Estimates for ideal, clean interfaces

According to estimated r2SCAN+rVV10, I4/mcm Fe2B(101) on I4/mcm CuAl2(101) has a work per unit area to separate the interface into two free surfaces of 3.41 J m-2.
At the estimated r2SCAN+rVV10 level, a film of rhombohedral CdCN2(01-12) on orthorhombic CsCuO(010) shows a work per unit area to separate the interface into two free surfaces of 0.4 J m-2.
According to estimated r2SCAN+rVV10, a film of tetragonal YB4(001) on monoclinic Nb2Se(001) has a work per unit area to separate the interface into two free surfaces of 1.79 J m-2.
At the estimated r2SCAN+rVV10 level, a film of orthorhombic Cs2P3(111) on cubic ScPtSb(110) shows a work per unit area to separate the interface into two free surfaces of 0.84 J m-2.
At the estimated r2SCAN+rVV10 level, a film of orthorhombic Cr3C2(001) on palmierite-type Ba3V2O8(01-15) (remark: this method failed a lab check: work of separation) shows a work per unit area to separate the interface into two free surfaces of 1.56 J m-2.
At the estimated r2SCAN+rVV10 level, a film of orthorhombic RuB2(001) on tetragonal Nb5Si3(110) shows a work per unit area to separate the interface into two free surfaces of 4.54 J m-2.
At the estimated r2SCAN+rVV10 level, a film of hexagonal Sc5Ge3(0001) on orthorhombic TiGe2(010) shows a work per unit area to separate the interface into two free surfaces of 2.42 J m-2.
According to estimated r2SCAN+rVV10, a film of cubic CoSi2(110) on oP10-CrB4(001) has a work per unit area to separate the interface into two free surfaces of 3.67 J m-2.
According to estimated r2SCAN+rVV10, a film of oP10-CrB4(101) on cubic LaPt2(110) has a work per unit area to separate the interface into two free surfaces of 3.04 J m-2.
At the estimated r2SCAN+rVV10 level, P63/mmc Tc(0001) on F-43m ZnS(110) (remark: this method failed a lab check: work of separation) shows a work per unit area to separate the interface into two free surfaces of 1.88 J m-2.
At the estimated r2SCAN+rVV10 level, I41/amd MoB(001) on R-3m Ti5Al2C3(0001) shows a work per unit area to separate the interface into two free surfaces of 5.16 J m-2.
According to estimated r2SCAN+rVV10, a film of cubic Mo3Ge(111) on cubic DyH2(111) has a work per unit area to separate the interface into two free surfaces of 2.74 J m-2.
According to estimated r2SCAN+rVV10, P6/mmm HfB2(10-11) on R-3m B(10-11) (remark: this method failed a lab check: work of separation) has a work per unit area to separate the interface into two free surfaces of 3.82 J m-2.
According to estimated r2SCAN+rVV10, P-62m CaP(10-10) on Pnma LaCrO3(100) has a work per unit area to separate the interface into two free surfaces of 1.64 J m-2.
At the estimated r2SCAN+rVV10 level, a film of bcc Li(110) on monoclinic HfO2(111) (remark: this method failed a lab check: work of separation) shows a work per unit area to separate the interface into two free surfaces of 1.22 J m-2.
At the estimated r2SCAN+rVV10 level, a film of marcasite-type CuSe2(010) on hexagonal Nb3Te4(10-10) shows a work per unit area to separate the interface into two free surfaces of 1.18 J m-2.
At the estimated r2SCAN+rVV10 level, a film of trigonal ZrTe2(0001) on Pu2C3-type Y2C3(110) shows a work per unit area to separate the interface into two free surfaces of 1.52 J m-2.
At the estimated r2SCAN+rVV10 level, a film of orthorhombic CrB(010) on rhombohedral Sb(01-15) shows a work per unit area to separate the interface into two free surfaces of 2.56 J m-2.
According to estimated r2SCAN+rVV10, a film of pyrochlore Bi2Ru2O7(111) on cubic PbS(111) (remark: this method failed a lab check: work of separation) has a work per unit area to separate the interface into two free surfaces of 0.57 J m-2.
According to estimated r2SCAN+rVV10, a film of rhombohedral Bi4Se3(0001) on cubic LaN(100) (remark: this method failed a lab check: work of separation) has a work per unit area to separate the interface into two free surfaces of 0.72 J m-2.
According to estimated r2SCAN+rVV10, Immm Li2PdO2(011) on Pnma SrCaGe(100) has a work per unit area to separate the interface into two free surfaces of 1.09 J m-2.
According to estimated r2SCAN+rVV10, Zr-ended Zr2SnC(0001) with an Y(0001) overlayer (remark: this method has passed no lab check, and failed one on pairs that react) has a reversible work per unit area to separate the interface into two free surfaces of 2.67 J m-2.
At the estimated r2SCAN+rVV10 level, a film of cubic KZnF3(100) on cubic NbRuSb(100) shows a work per unit area to separate the interface into two free surfaces of 0.99 J m-2.
At the estimated r2SCAN+rVV10 level, a film of β-ZrMo2O8(20-1) on monoclinic PbTi3O7(001) shows a work per unit area to separate the interface into two free surfaces of 1.33 J m-2.